Every entry in this file is a machine-learned estimate of what the listed functional would return, not a calculated or measured result. Some random noise has been added.

The table lists the ML-hybrid DFT (HSE06) pair binding energy (neutral pair from neutral constituents, isolated defects minus complex) for a pair made of a lithium interstitial defect and hafnium on a lattice site (Li_i–Hf_Ge) in Ge (germanium) as 1.1 eV.
The ML-hybrid DFT (HSE06) prediction for the Eb (neutral defects, positive means attraction) of an interstitial B atom next to P incorporated on the Si sublattice in zinc-blende SiGe (chemically ordered alloy) is about 1.5 eV.
If ML-DFT (r2SCAN) is used for PdCoO2(01-12) coated with Os(0001), with a sheet density of 4.4e14 S atoms per cm² at the boundary (remark: not checked against measurements), the resulting work of separation after relaxation is 0.4 J m-2.
The table lists the ML-DFT (r2SCAN) best-site segregation energy (interface minus semiconductor interior) for substitutional In at the junction of NiSi2 and SiGe(001) (remark: an idealized interface) as -0.56 eV.
We consider Zn(0001) on TaB(111) with Si at a dose of 8.6e14 cm^-2 trapped beneath the film (remark: not checked against measurements), for which the ML-DFT (r2SCAN) relaxed film-substrate work of separation is about 0.8 J m-2.
For the film-substrate work of separation (including relaxation, with the impurity remaining on the surface where it is more stable) of the Ru(0001)/LiTaO3(10-10) interface with 2/3 ML of C (remark: not checked against measurements), ML-DFT (r2SCAN) yields 0.95 J m-2.
Here the work of separation (relaxed separated slabs minus the joined interface, per unit area, with the impurity on its preferred side) for the Mo(110)/Y2Si2O7(110) boundary decorated with 3.8e14 Si atoms per square centimetre (remark: not checked against measurements) is given by ML-DFT (r2SCAN) as 0.56 J m-2.
